Estimated by a model fitted to DFT

estimated r2SCAN+rVV10 gives a film of F-43m zinc sulfide (100) on R-3m sodium lutetium sulfide (10-14) an interfacial work of separation of 0.95 J/m^2.

estimated r2SCAN+rVV10 gives a film of I4/mmm indium(001) on Fddd titanium disilicide (111) an interfacial work of separation of 1.31 J/m^2.

estimated r2SCAN+rVV10 predicts that a film of Pmmn Cu3Al(001) on P4/mmm NbIr(101) has an interfacial work of separation of 3.76 J/m^2.

estimated r2SCAN+rVV10 gives a film of Fm-3m silver(100) on Pbcn divanadium carbide (110) an interfacial work of separation of 3.01 J/m^2.

estimated r2SCAN+rVV10 gives a film of I4/mmm tungsten disilicide (101) on Pm-3m PdCu3(110) an interfacial work of separation of 3.43 J/m^2.

estimated r2SCAN+rVV10 predicts that a film of P4_2/mnm zinc antimonate (100) on P6_3/mmc barium nickelate (11-20) has an interfacial work of separation of 1.02 J/m^2.

estimated r2SCAN+rVV10 predicts that a film of Fm-3m palladium(111) on Immm LiC(011) (remark: this method failed a lab check: work of separation) has an interfacial work of separation of 1.93 J/m^2.

estimated r2SCAN+rVV10 predicts that a film of P2/c scandium niobate (010) on Pbca hafnium oxide (010) has an interfacial work of separation of 2.95 J/m^2.

estimated r2SCAN+rVV10 gives a film of Pm-3m nickel monoaluminide (111) on P-62m palladium silicide (0001) an interfacial work of separation of 3.39 J/m^2.

estimated r2SCAN+rVV10 predicts that a film of P6_3/mmc erbium(10-10) on P-3m1 hafnium ditelluride (0001) has an interfacial work of separation of 1.72 J/m^2.

estimated r2SCAN+rVV10 predicts that a film of Cmcm YGe3(010) on Im-3m niobium(111) has an interfacial work of separation of 4.13 J/m^2.

estimated r2SCAN+rVV10 predicts that a film of Fm-3m manganese selenide (100) on C2/m gallium oxide (100) has an interfacial work of separation of 0.59 J/m^2.

estimated r2SCAN+rVV10 gives a film of P4/mmm CuAu(001) on Pnma molybdenum digermanide (100) an interfacial work of separation of 3.24 J/m^2.

estimated r2SCAN+rVV10 gives palladium(111)/strontium fluoride (110) (fluorite type) (remark: this method failed a lab check: a work of adhesion's change between two substrates) an interfacial work of separation of 0.58 J/m^2.

estimated r2SCAN+rVV10 gives a film of Im-3m molybdenum(110) on Pm-3n Mo3Ge(100) an interfacial work of separation of 4.6 J/m^2.

estimated r2SCAN+rVV10 gives a film of Pm-3m SrMg(100) on P-31m lithium hexafluorozirconate (10-10) (remark: this method failed a lab check: work of separation) an interfacial work of separation of 0.37 J/m^2.